Surrogate-model predictions

## polar orthorhombic HfO2, interstitially diffusing Pd, q = +2
ML-r2SCAN results
long-range migration barrier: 2.23 eV

## tetragonal GeO2, pair made of a C-on-O substitution and interstitial vanadium
surrogate HSE06 results
binding energy (positive if they attract) (C_O(+4) + vanadium_i(+3) → C_O–vanadium_i(+7)): -2.25 eV

## α-quartz SiO2, Sc on Si's site next to interstitial Cu
ML-HSE06 results
remark: shallow levels aren't counted
(0/-2) level measured from the valence band maximum: 6.69 eV

## sapphire (Al2O3), complex of a Ga_O substitution and a C_i interstitial
surrogate HSE06 results
binding energy for all-neutral constituents: 2.91 eV

## 4H-SiC (P63mc), Be at a C site paired with an O_Si substitution
surrogate HSE06 results
remark: shallow levels aren't counted
+2/+1 thermodynamic level (from VBM): 0.16 eV

## BAs, Hf on the B site paired with a B vacancy with charge 0, zinc-blende
ML-r2SCAN results
migration energy: 4.08 eV

## HfSiO4, Ba_int, q = +2, zircon-type
surrogate r2SCAN results
migration barrier: 0.6 eV

## CdTe, interstitial Br atoms in the -1 charge state, zinc-blende
ML-r2SCAN results
rate-limiting migration barrier: 0.82 eV